Estimates for ideal, clean interfaces

[ML-r2SCAN+rVV10] CaNb2O4(100) [Pbcm] covered by PrCd(100) [Pm-3m] (remark: this method failed a lab check: work of separation): work of separation = 1.7 J/m²